{"compound": "Co6Ni10Ir4Pt25", "space_group": "I41/amd", "method": "ML-r²SCAN", "density of states at the Fermi level [per eV per atom]": 0.87}
{"compound": "dysprosium thallium oxide (Dy5Tl2O12)", "space_group": "C2", "method": "ML-r2SCAN+U shifted to the HSE06 gap", "coefficient of direct absorption for 589 nm light [per μm]": 1.6}
{"compound": "Ca-Al-Ir-Y compound Ca2AlIr4Y3", "space_group": "P-4m2", "method": "ML-r²SCAN", "ρλ product along the best axis [×10⁻¹⁶ Ω m²]": 21.8}
{"compound": "calcium palladium fluoride (Ca2PdF6)", "space_group": "P42/mnm", "system": "at 300 K", "method": "ML-r²SCAN", "κL along c [W m-1 K-1]": 4.1}
{"compound": "Pd4Cu3Al", "space_group": "I4/mmm", "method": "ML-r²SCAN", "interband part of Im ε(ω) at a photon energy of 1 eV": 36.8}
{"compound": "KCs(HF2)2", "space_group": "Pmm2", "method": "ML-r2SCAN shifted to the HSE06 gap+SOC", "ideal solar cell efficiency for a 0.5 μm thick absorber with direct absorption only [%]": 0.1}
{"compound": "Ni2ZnB2", "space_group": "I4/mmm", "method": "ML-r²SCAN", "abs. cross section per particle volume (small sphere in water, 400–700 nm) [μm²/μm³]": 15.3}
{"compound": "Li12Cr4W2O19", "space_group": "Pmmn", "method": "ML-r2SCAN+U+rVV10", "Poisson coefficient": 0.220}